ML-r2SCAN+U predicts that Ca₇CuNi₁₂O₃₂ (Cm) (evaluated at temperature T = 300 K) has an isochoric heat capacity of 2.6 MJ/(m³ K).